## hexagonal PtSrO₃ (P6₃mc, No. 186), (101̄0) face
ML-r²SCAN results
ionization energy: 3.89 eV